Provenance: each value below was estimated by a machine-learned model emulating the named method, and none was calculated or measured. Some random noise has been added.

Estimated relaxed work of adhesion for a layer of Ga(010) on a substrate of WSi-ended W5Si3-type W5Si3(110) with Ti impurities at 8.0e14 cm⁻² sandwiched between them (remark: this method has passed no lab check, and failed one on pairs that react) (estimated r2SCAN+rVV10): about 4.0 J/m2.
Q: What is the estimated HSE06 neutral-state binding energy for one Cd atom in place of a host Si atom and vanadium at an interstitial site side by side in SiGe, ordered as zinc blende (the real alloy is random)? A: about 2.0 eV.
Estimated HSE06 predicts the attachment energy (one extra neutral interstitial joining a neutral cluster, positive if bound) for interstitial Mo trapped by the vacancy-dopant cluster Sn2V in Si to be 2.5 eV.
With estimated r2SCAN, the bulk-to-interface transfer energy (dopant energy at the best interface site minus that in the semiconductor) for Nb at an interstitial site at the junction of ScGe and SiGe(110) (remark: an idealized interface) is -1.3 eV.
Property: segregation energy (minimum dopant energy over interface sites minus its energy within the semiconductor); system: In occupying one Ge site at the boundary between Ge(110) and a film of Ni3Si (remark: an idealized interface); estimated r2SCAN value: -1.05 eV.
In estimated HSE06, the full dissociation energy (cost of separating the cluster into a vacancy and individual dopants, all neutral) associated with a single Ga2SnV defect in silicon is about 3.70 eV.
[estimated HSE06] The total binding energy (energy released on assembling the neutral cluster from isolated neutral defects) for the dopant-decorated vacancy Al2Te2V in Ge (Fd-3m) is 5.6 eV.
With the estimated HSE06 functional, the binding energy (neutral pair relative to its separate neutral parts, positive if bound) for Mn on the Si sublattice in the first coordination shell of the V_Ge defect in SiGe, ordered as zinc blende (the real alloy is random) works out to 1.79 eV.
Note on a single Li atom replacing Si and the Co-on-Si substitution on neighbouring sites in silicon (remark: all defects neutral): defect-pair binding energy with estimated HSE06 is 2.0 eV.
The sequential binding energy (energy with which the preformed neutral cluster holds one further neutral interstitial) for the Ga2V complex in Ge after capturing one Au atom in an interstitial position, according to estimated HSE06, is 4.97 eV.
Estimated r2SCAN puts the work of separation after relaxation for V-ended V3Si(001) (A15 structure) coated with Mg(0001), with 7.3e14 atoms/cm² of Cl at the boundary (remark: not checked against measurements) at about 0.54 J/m2.
The estimated HSE06 value of the pair binding energy (energy of the isolated neutral defects minus that of the neutral pair) for Au occupying one Si site with an empty Si lattice site as its nearest neighbour in SiGe, ordered as zinc blende (the real alloy is random) is about 1.4 eV.
For the Hf_Ge substitutional defect next to H occupying one Ge site in SiGe (F-43m), estimated HSE06 gives the neutral-pair binding energy as 1.7 eV.
In estimated HSE06, the neutral-state binding energy associated with wurtzite BeO containing substitutional W on the Be site and P occupying one O site as nearest neighbours is about 7.15 eV.
